Estimates, from a fitted model

Columns: ML-estimated bulk modulus B [gigapascals]; ML-estimated point of fusion [kelvin]; ML-estimated average atomic volume [Å^3]
K5DyPIO5, 36.6 1289 21.4
Cd3CeSi, 66 1144 23.0
CaSeO3, 61 1238 14.19
Ni2GaY4LiO10, 153 1976 11.59
Ba2ScPO6, 152 2126 12.86
Sr2NiO2N2Se2, 45.6 1119 19.05
AlN4SiTi6, 207 2358 11.58
Bi3AgNb2Ho2S13, 55 1318 22.3